Estimated by a model fitted to DFT

Formula	Symmetry	Case	Theory	Remark	Result
zinc-blende GaAs	F-43m	Ca replacing a Ga atom paired with a Sn_Ga substitution	ML-estimated HSE06	-	binding energy (positive if they attract) (Fermi level at the valence band's top) 0.26 eV
zinc-blende InP	-	interstitial Cr atoms [+2]	surrogate r2SCAN	-	migration barrier 0.96 eV
monoclinic HfO2	P21/c	one Hf atom in an interstitial position adjacent to substitutional Ag on the Hf site	estimated HSE06	-	binding energy of the -1 complex 2.68 eV
wurtzite BeO	-	interstitial P atoms in charge state +1	ML-r2SCAN	-	energy barrier for diffusion (excluding formation) 1.61 eV
4H-SiC	P63mc	complex of a Zr_C substitution and an extra, interstitial O atom	surrogate HSE06	-	fixed-charge binding energy for Zr_C(+2) + O_i(+1) → Zr_C–O_i(+3) 1.52 eV
Ga2O3	C2/m, monoclinic	diffusion of interstitial vanadium, β-phase, +2 charge state	ML-estimated r2SCAN meta-GGA	-	migration barrier 0.95 eV
La2O3	P-3m1	Pd atom at an interstitial site carrying total charge +3, hexagonal	ML-estimated r2SCAN	-	hopping barrier for long-range diffusion 1.54 eV
rutile (TiO2)	-	Cu at an interstitial site and the Zr_Ti substitutional defect side by side	ML-estimated HSE06	shallow levels aren't counted	+2/+1 transition level relative to the CBM (downward) 1.68 eV
cubic Y2O3	-	substitutional La on the Y site immediately neighbouring a vacant O site	estimated HSE06	-	binding energy of the pair in charge state +2 0.12 eV
beta-Si3N4	P63/m	nearest-neighbor pair of a nitrogen vacancy and a S_N substitution	ML-HSE06	shallow levels aren't counted	energy of the -1/-2 transition above the valence band top 4.58 eV
alpha-quartz SiO2	P3221	Li at a site normally held by Si as a nearest neighbour of a single P atom replacing Si	ML-predicted HSE06	shallow levels aren't counted	ε(+2/+1) referenced to the valence band edge 0.38 eV
zinc-blende GaP	F-43m	S replacing a P atom paired with a vacancy on the P site	ML-predicted HSE06	-	defect-pair binding energy for S_P(+1) + v_P(-1) → S_P–v_P(0) 0.59 eV
alpha-GaN	-	Be at an interstitial site next to the Li interstitial	ML-predicted HSE06	shallow levels aren't counted	thermodynamic +3/+1 level above the valence band 2.88 eV
InGaZnO4	P2/m	substitutional beryllium on the indium sublattice next to a Mg_Ga substitution, an ordered alloy	surrogate HSE06	shallow levels aren't counted	position of the -1/-2 level above the VBM 1.23 eV
Al2O3	-	substitutional C on the Al sublattice diffusing with a Al vacancy in the -2 charge state, θ-phase	estimated r2SCAN	-	migration energy 3.35 eV
monoclinic ZrO2	-	1NN complex of the B_Zr substitutional defect with a single O interstitial	ML-estimated HSE06	-	binding energy at E_F = mid-gap 0.44 eV